Estimated by a model fitted to DFT

Compound & Functional & Remark & Work of separation (WoS) [J/m2] \\
\hline
P63/mmc V2GaC(0001) on R-3m RbErS2(0001) & estimated r2SCAN+rVV10 & this method failed a lab check: work of separation & 0.39 \\
HfSiS(001)/LuPd(100) interface & estimated r2SCAN+rVV10 & - & 2.35 \\
TaAs$_{2}$(20-1)/V$_{2}$C(010) interface & estimated r2SCAN+rVV10 & - & 3.17 \\
Pnma NiSi(011) on Pmmn Cu3Ge(100) & estimated r2SCAN+rVV10 & - & 2.36 \\
NdSb(100)/Mo$_{3}$Te$_{4}$(10-11) interface & estimated r2SCAN+rVV10 & - & 0.84 \\
Ru$_{7}$B$_{3}$(10-10)/MgCO$_{3}$(10-14) interface & estimated r2SCAN+rVV10 & this method failed a lab check: work of separation & 0.97 \\
PrHg(111)/NbSe$_{2}$(0001) interface & estimated r2SCAN+rVV10 & - & 1.79 \\
P-3m1 Ta2C(0001) on Pnnm NiSb2(010) & estimated r2SCAN+rVV10 & - & 2.77 \\